Neural-network predictions for materials that may not exist:

OsInMg₂O₆ [R3, #146] by ML-HSE06 => estimated bandgap 2.56 eV